{"compound": "thallium (0001) in contact with calcium fluoride (111)", "method": "ML-r²SCAN+rVV10", "remark": "this method failed a lab check", "work of separation [J/m²]": 0.28}
{"compound": "ruthenium (0001) in contact with Ti-terminated Ti₂AlC (0001)", "method": "ML-r²SCAN+rVV10", "remark": "this method failed a lab check", "work of separation [J/m²]": 5.87}
{"compound": "nickel (111) in contact with scandium phosphate (100)", "method": "ML-r²SCAN+rVV10", "remark": "this method failed a lab check", "work of separation [J/m²]": 0.82}
{"compound": "silver (001) in contact with magnesium tungstate (010)", "method": "ML-r²SCAN+rVV10", "remark": "this method failed a lab check", "work of separation [J/m²]": 0.55}
{"compound": "bismuth (0001) in contact with rhenium trioxide (110)", "method": "ML-r²SCAN+rVV10", "remark": "this method failed a lab check", "work of separation [J/m²]": 0.44}
{"compound": "Pd(001) on VB(111) (CrB structure)", "method": "ML-r²SCAN+rVV10", "remark": "this method failed a lab check", "work of separation [J/m²]": 4.58}
{"compound": "tantalum (110) in contact with potassium bromide (001)", "method": "ML-r²SCAN+rVV10", "remark": "this method failed a lab check", "work of separation [J/m²]": 0.41}
{"compound": "nickel monoaluminide (110) in contact with nickel germanide (011)", "method": "ML-r²SCAN+rVV10", "remark": "this method failed a lab check", "work of separation [J/m²]": 2.36}
{"compound": "yttrium (0001) in contact with anatase-structured titanium dioxide (001)", "method": "ML-r²SCAN+rVV10", "remark": "this method failed a lab check", "work of separation [J/m²]": 3.07}
{"compound": "Os(0001) on O-ended PtCoO2(01−11) (delafossite structure)", "method": "ML-r²SCAN+rVV10", "remark": "this method failed a lab check", "work of separation [J/m²]": 2.83}
{"compound": "platinum (001) in contact with W-terminated ditungsten boride (001)", "method": "ML-r²SCAN+rVV10", "remark": "this method failed a lab check", "work of separation [J/m²]": 6.17}
{"compound": "nickel (111) in contact with platinum silicide (111)", "method": "ML-r²SCAN+rVV10", "remark": "this method failed a lab check", "work of separation [J/m²]": 3.47}
{"compound": "rhenium (0001) in contact with barium oxide (001)", "method": "ML-r²SCAN+rVV10", "remark": "this method failed a lab check", "work of separation [J/m²]": 1.03}
{"compound": "zinc (0001) in contact with YLF (101)", "method": "ML-r²SCAN+rVV10", "remark": "this method failed a lab check", "work of separation [J/m²]": 0.31}
{"compound": "copper (001) in contact with Al-terminated aluminum diboride (101̄4)", "method": "ML-r²SCAN+rVV10", "remark": "this method failed a lab check", "work of separation [J/m²]": 2.85}
{"compound": "cadmium (0001) in contact with yttrium monosilicide (010)", "method": "ML-r²SCAN+rVV10", "remark": "this method failed a lab check", "work of separation [J/m²]": 1.50}